A fitted model's guesses for materials that may not exist (not first-principles results)

ML-RPBE gives the (010) surface of ZnIn2GeP4 (Pc) an adsorption energy of OH by RPBE of 0.2 eV. ML-r2SCAN predicts that the CaAu5/AlN(000-1) contact has an interface energy of 1.1 J/m². ML-r²SCAN+rVV10 predicts that Co3Si (Pm-3m) has a predicted band gap of 0.0 eV. ML-r²SCAN+rVV10 gives Ge8Bi4TeAuBr22 (Cmcm) an energy of formation of -0.5 eV/atom.